Estimates for ideal, clean interfaces

Task: estimate the ML-r2SCAN+rVV10 result for the tetragonal AgIn5Se8 (001)/orthorhombic Sr2Nb2O7 (010) interface.
Answer: work of separation 0.38 J/m²

Q: What does ML-r2SCAN+rVV10 give for Pmc21 AlGaN2(010) [wurtzite (10-10)] on Fm-3m SrF2(111)?
A: The work of separation is 0.72 J/m².

Q: What does ML-r2SCAN+rVV10 give for the orthorhombic Ni2Si (001)/α-W (110) interface?
A: The work of separation is 5.06 J/m².

Task: estimate the ML-r2SCAN+rVV10 result for an Ir (111) coating on CaMoO4 (112) (scheelite structure) (remark: this method failed a lab check: a work of adhesion's change between two substrates).
Answer: work of separation 0.88 J/m²

Task: estimate the ML-r2SCAN+rVV10 result for the orthorhombic CaAg (010)/trigonal Hf2N2S (0001) interface (remark: this method failed a lab check: work of separation).
Answer: work of separation 1.22 J/m²

Q: What does ML-r2SCAN+rVV10 give for the Cu3Au-type VIr3 (111)/cubic ZnS (110) interface (remark: this method failed a lab check: work of separation)?
A: The work of separation is 1.83 J/m².

Task: estimate the ML-r2SCAN+rVV10 result for R-3m SnSb2Te4(0001) on R-3c Fe2O3(0001).
Answer: work of separation 0.51 J/m²

Q: What does ML-r2SCAN+rVV10 give for Pm-3m CoAl(110) on P63/mmc Ta3AlC2(0001)?
A: The work of separation is 4.89 J/m².

Q: What does ML-r2SCAN+rVV10 give for Pm-3m SrTl(110) on P213 ZrOS(110) (remark: this method failed a lab check: work of separation)?
A: The work of separation is 1.39 J/m².

Q: What does ML-r2SCAN+rVV10 give for F-43m AlP(100) on P63mc ZnO(11-20)?
A: The work of separation is 2.67 J/m².

Q: What does ML-r2SCAN+rVV10 give for the cubic ZrB12 (110)/cubic LiI (110) interface (remark: this method failed a lab check: work of separation)?
A: The work of separation is 0.78 J/m².

Task: estimate the ML-r2SCAN+rVV10 result for the monoclinic ZnSiO3 (100)/orthorhombic RuAs2 (010) interface.
Answer: work of separation 0.83 J/m²

Task: estimate the ML-r2SCAN+rVV10 result for the tetragonal SnO2 (100)/wurtzite-stannite Cu2HgSiSe4 (110) interface.
Answer: work of separation 0.3 J/m²

Q: What does ML-r2SCAN+rVV10 give for the tetragonal TaTe4 (110)/orthorhombic Ca3GeO (121) interface (remark: this method failed a lab check: work of separation)?
A: The work of separation is 1.43 J/m².

Task: estimate the ML-r2SCAN+rVV10 result for R32 Ni3Se2(10-11) on Fm-3m Ir(100).
Answer: work of separation 2.98 J/m²

Q: What does ML-r2SCAN+rVV10 give for F-43m CdS(110) on Pm-3m CsAu(100)?
A: The work of separation is 0.73 J/m².

Task: estimate the ML-r2SCAN+rVV10 result for the bct In (110)/rhombohedral Fe2O3 (01-12) interface (remark: this method failed a lab check: work of separation).
Answer: work of separation 0.93 J/m²

Task: estimate the ML-r2SCAN+rVV10 result for the cubic HoTl (100)/orthorhombic inverse perovskite Sr3SiO (010) interface (remark: this method failed a lab check: work of separation).
Answer: work of separation 1.75 J/m²

Q: What does ML-r2SCAN+rVV10 give for the tetragonal SrMoO4 (001)/tetragonal Sr3Ti2O7 (001) interface?
A: The work of separation is 0.82 J/m².

Task: estimate the ML-r2SCAN+rVV10 result for the tetragonal HfH2 (101)/rhombohedral MgCN2 (01-12) interface (remark: this method failed a lab check: work of separation).
Answer: work of separation 0.76 J/m²

Task: estimate the ML-r2SCAN+rVV10 result for the WC-type ZrTe (10-11)/tetragonal Ta5Ge3 (101) interface.
Answer: work of separation 3.34 J/m²

Q: What does ML-r2SCAN+rVV10 give for the cubic ScNiSb (110)/tetragonal ZnSnAs2 (110) interface?
A: The work of separation is 2.1 J/m².

Task: estimate the ML-r2SCAN+rVV10 result for the TaN (10-11) (P-6m2)/cubic TiC (100) interface.
Answer: work of separation 3.61 J/m²

Task: estimate the ML-r2SCAN+rVV10 result for the scheelite-type CaZnF4 (112)/orthorhombic Ag2BaSnS4 (001) interface.
Answer: work of separation 0.68 J/m²